Machine-learned estimates follow: all values approximate what the named method would give, and none is a calculation or measurement. Some random noise has been added.

Estimated HSE06 puts the binding energy for the nearest-neighbour pair of the B interstitial and Al occupying one Si site in Si (remark: all defects neutral) at 2.24 eV.
The table lists the estimated HSE06 binding energy (drop in energy from two distant neutral defects to one neutral pair) for SiGe containing an empty Ge lattice site and Sc on the Ge sublattice as nearest neighbours as 2.67 eV.
Entry for a monovacancy adjacent to interstitial Ta in germanium: estimated HSE06 neutral-pair binding energy = 2.9 eV.
The estimated HSE06 value of the total binding energy (fully separated minus clustered, neutral charge states throughout) for the Sn2Bi2V cluster in Si (Fd-3m) is 4.8 eV.
